amorphous Te₀.₅₆Se₀.₃₁Si₀.₀₈S₀.₀₅
functional: an ML model of a learned potential
dens.: 4.8 g/cm^3

a-SiO₂/a-HfO₂ (oxide layer: 50% Al + 50% Pb)
functional: ML-DFT-r2SCAN
remark: a learned potential made the glass; this method failed a lab check; the HfO2 is largely crystalline
V_t shift: -0.52 V